Learned estimates of DFT results (not simulated directly)

P4/mmm FePt(001) on I41/amd ScPO4(110) by ML-r2SCAN+rVV10 with HSE06 band edges (remark: this method failed a lab check) => electron barrier height 1.77 eV
Cu3Ge(001)/hexagonal GaN(0001)A Schottky contact, lattice match 3 by ML-r2SCAN+rVV10 with HSE06 band edges (remark: this method failed a lab check) => electron barrier height 1.10 eV
PrHg(100)/CdTe(110) Schottky contact by ML-r2SCAN+rVV10 with HSE06 band edges (remark: this method failed a lab check; 4f levels left out) => electron barrier height 0.01 eV
W2C(010)/InAs(110) Schottky contact by ML-r2SCAN+rVV10 with HSE06 band edges (remark: this method failed a lab check) => electron barrier height -0.36 eV
Co2FeAl(110)/GaO2H(100) Schottky contact by ML-r2SCAN+rVV10 with HSE06 band edges (remark: this method failed a lab check) => electron barrier height 1.05 eV
NiGe(101)/Ag2GeS3(100) Schottky contact by ML-r2SCAN+rVV10 with HSE06 band edges (remark: this method failed a lab check) => electron barrier height 0.50 eV
TiAlN2(001) [rock salt (100)]/MgCl2(0001) Schottky contact by ML-r2SCAN+rVV10 with HSE06 band edges (remark: this method failed a lab check) => electron barrier height 0.30 eV
Fe3Si(111)/LaSF(001) Schottky contact by ML-r2SCAN+rVV10 with HSE06 band edges (remark: this method failed a lab check) => electron barrier height -0.15 eV
Im-3m Li(100) on Pm-3m BaZrO3(100) by ML-r2SCAN+rVV10 with HSE06 band edges (remark: this method failed a lab check) => electron barrier height 0.13 eV
TaO2(100)/SrO(100) Schottky contact by ML-r2SCAN+rVV10 with HSE06 band edges (remark: this method failed a lab check) => electron barrier height 3.71 eV
InTe(111)/BaTiF6(10-10) Schottky contact by ML-r2SCAN+rVV10 with HSE06 band edges (remark: this method failed a lab check) => electron barrier height 0.56 eV
LaMg3(111)/Bi2GeTe4(0001) Schottky contact by ML-r2SCAN+rVV10 with HSE06 band edges (remark: this method failed a lab check) => electron barrier height -0.38 eV
NiSi(001)/MgBr2(0001) Schottky contact by ML-r2SCAN+rVV10 with HSE06 band edges (remark: this method failed a lab check) => electron barrier height 1.61 eV
Fm-3m CoSi2(110) on F-43m SiC(110) by ML-r2SCAN+rVV10 with HSE06 band edges (remark: this method failed a lab check) => electron barrier height 0.56 eV
Pm-3m LaPb3(110) on P-3m1 La2O3(01-11) by ML-r2SCAN+rVV10 with HSE06 band edges (remark: this method failed a lab check) => electron barrier height 1.43 eV
PtSn2(110)/cubic ZnS(110) Schottky contact by ML-r2SCAN+rVV10 with HSE06 band edges (remark: this method failed a lab check) => electron barrier height 1.58 eV
Sn(100)/YSF(0001) Schottky contact by ML-r2SCAN+rVV10 with HSE06 band edges (remark: this method failed a lab check) => electron barrier height 0.93 eV
FePt(100)/DyNiSb(110) Schottky contact by ML-r2SCAN+rVV10 with HSE06 band edges (remark: this method failed a lab check; 4f levels left out) => electron barrier height 0.20 eV
AuSn4(001)/SrCeN2(10-14) Schottky contact by ML-r2SCAN+rVV10 with HSE06 band edges (remark: this method failed a lab check) => electron barrier height 0.55 eV
Mo3Te4(01-12)/Ag2BaS2(0001) Schottky contact by ML-r2SCAN+rVV10 with HSE06 band edges (remark: this method failed a lab check) => electron barrier height 1.33 eV
TiSe(10-10)/Bi12GeO20(100) Schottky contact by ML-r2SCAN+rVV10 with HSE06 band edges (remark: this method failed a lab check) => electron barrier height 0.53 eV
Fm-3m TaC(100) on I-43d Sc4C3(100) by ML-r2SCAN+rVV10 with HSE06 band edges (remark: this method failed a lab check) => electron barrier height 0.78 eV
Fm-3m ThSe(100) on Fm-3m CoO(100) by ML-r2SCAN+rVV10 with HSE06 band edges (remark: this method failed a lab check) => electron barrier height 1.71 eV
Pnma PtSi(011) on P63/mmc WSe2(0001) by ML-r2SCAN+rVV10 with HSE06 band edges (remark: this method failed a lab check) => electron barrier height 0.65 eV